Estimates only: a machine-learned model predicted what each named method would give, and no value below is a calculation or measurement. Some random noise has been added.

Turning to a single W interstitial located at the Si(111)/NbGe₂ boundary (remark: an idealized interface), the ML-predicted r2SCAN segregation energy (minimum dopant energy over interface sites minus its energy within the semiconductor) amounts to -3.0 eV.
Estimated relaxed film-substrate work of separation for Cu(111) in contact with TeO₂(101) across an interface containing an amount of B equivalent to 1/3 ML (remark: this method failed a lab check: a work of adhesion's change between two substrates) (ML-predicted r2SCAN+rVV10): 0.54 J m-2.
Modelling the complex formed by lanthanum at the gallium position and vanadium at the gallium position in InGaZnO4 (P2/m, an ordered alloy) with ML-predicted HSE06, one finds that the complex binding energy (neutral pair from neutral constituents, isolated defects minus complex) is 0.4 eV.
Turning to a single Mn interstitial in the interfacial region of a-In₀.₈Nb₀.₂O₁.₇/Si(001) (remark: an idealized interface; a learned potential made the glass), the ML-predicted r2SCAN segregation energy (dopant energy at the best interface site minus that inside the semiconductor) amounts to -0.2 eV.
